ML estimates for materials that may not exist (not calculations).

Within ML-DFT (r2SCAN), the (10-12) surface plane of Sr2MgZn3 in No. 164 is found to have a surface energy σ of 0.60 J m-2.
Within ML-DFT (r2SCAN), CuGa2SbTe2 in No. 119 is found to have a formation energy from the elements of -0.29 eV atom⁻¹.
Within ML-DFT (r2SCAN), BaHf9NbAs13 in No. 166 is found to have a ρ(300 K) of 61 μΩ·cm.
Within ML-r²SCAN with HSE06's shift, non-crystalline aluminum silicon titanium oxide (Al0.44Si0.41Ti0.15O1.78) (remark: a learned potential made the glass; this method failed a lab check) is found to have a predicted Tauc bandgap Eg of 4.46 eV.
Within ML-r²SCAN with HSE06 band edges, N on Se's site in Cu6Zn3Sn3Se4S8 in Cm (in the growth that favours it most) (remark: further charges may be stable) is found to have a formation energy (EF = Eg/2) of 2.77 eV.
the junction between K0.5Na0.5TaO3 and Ca0.5Pb0.5SnO3 grown on Ca0.5Pb0.5SnO3(001) was studied in an ML model of a dielectric-dependent hybrid + SOC (remark: this method failed a lab check), where its conduction band offset (Ca0.5Pb0.5SnO3 relative to K0.5Na0.5TaO3) equals 0.22 eV.
C12H8AgN3O5 in No. 2 was studied in ML-hybrid DFT (HSE06), where its predicted bandgap equals 3.04 eV.
Within ML-DFT (r2SCAN), NaB3O5 in No. 4 is found to have a modulus of rigidity of 42.7 GPa.
Ba6Fe8S15 in No. 87 was studied in ML-r²SCAN and HSE06, where its ε_inf equals 7.14.
Within ML-DFT (r2SCAN), Bi2MnF12 in No. 1 is found to have a predicted bandgap of 1.64 eV.
Cr3Ag on amorphous HfO2 was studied in ML-DFT (r2SCAN) (remark: a learned potential made the glass; this method failed a lab check), where its effective work function (EWF) equals 3.85 eV.
The (01-12) surface plane of SrTeF6 in No. 166 (from the bulk band edges) was studied in ML-DFT (r2SCAN), where its ionization potential equals 6.89 eV.